A fitted model's guesses for materials that may not exist

* Cr2Fe3Mg6Sc [P2/m]: ML-r²SCAN bulk over shear modulus 1.63
* Sr7CaP12Pt16 [I-4m2]: ML-r²SCAN bulk over shear modulus 3.51
* O8Si5 [C2/m]: ML-r²SCAN+U bulk over shear modulus 1.48
* Al2Au2HfLi [P-6m2]: ML-r²SCAN bulk over shear modulus 2.07
* IrPd9Ta2 [P4/mmm]: ML-r²SCAN bulk over shear modulus 2.35
* TiTa4Cr5 [P4/mmm]: ML-r²SCAN bulk over shear modulus 2.64
* Cu2La2Zn15 [R-3m]: ML-r²SCAN bulk over shear modulus 1.88
* Mg2P3Sr2 [R3]: ML-r²SCAN bulk over shear modulus 1.50
* Ge3Zn13 [P1]: ML-r²SCAN bulk over shear modulus 2.40
* AgCdF4 [P21/c]: ML-r²SCAN bulk over shear modulus 3.67
* P3Te12Zr2 [R-3c]: ML-r²SCAN bulk over shear modulus 2.23
* CoIr5Ti6 [Cmmm]: ML-r²SCAN bulk over shear modulus 2.82
* MoO8P2Sr [C2/m]: ML-r²SCAN+U bulk over shear modulus 1.74
* SnH12C5N5O8 [C2/c]: ML-r²SCAN+rVV10 bulk over shear modulus 2.71
* Co2La9Sn3 [P-3m1]: ML-r²SCAN bulk over shear modulus 1.85
* BaBiIn [Pnma]: ML-r²SCAN+rVV10 bulk over shear modulus 2.15
* Ir6Ni3ScSi4Sn2 [P4/mmm]: ML-r²SCAN bulk over shear modulus 2.48
* Au3Ge2Y [Immm]: ML-r²SCAN+rVV10 bulk over shear modulus 4.22
* O6RuSi2 [P21]: ML-r²SCAN bulk over shear modulus 1.39
* As4Nb2O11 [P-1]: ML-r²SCAN bulk over shear modulus 1.29
* Ba3O11RuTi3 [Pnma]: ML-r²SCAN bulk over shear modulus 1.76
* BaCaBi2 [P-62m]: ML-r²SCAN+rVV10 bulk over shear modulus 1.84
* Ac4O [Pm-3m]: ML-r²SCAN+rVV10 bulk over shear modulus 1.79
* NbSe4 [C2/c]: ML-r²SCAN+rVV10 bulk over shear modulus 2.04
* Ag2BaGa5 [Immm]: ML-r²SCAN bulk over shear modulus 2.15
* PtSrYb [P63mc]: ML-r²SCAN bulk over shear modulus 2.21
* C4Li6Mg2O16S [Fd-3]: ML-r²SCAN bulk over shear modulus 1.60
* Ac2Zn3 [Cmcm]: ML-r²SCAN bulk over shear modulus 2.46
* As2PSSc4 [P2/m]: ML-r²SCAN bulk over shear modulus 1.43
* Ir3Sn2 [R-3m]: ML-r²SCAN bulk over shear modulus 2.31
* C12H21N2NaI [P-1]: ML-r²SCAN+rVV10 bulk over shear modulus 2.24
* CaIrGeSn [Amm2]: ML-r²SCAN bulk over shear modulus 2.00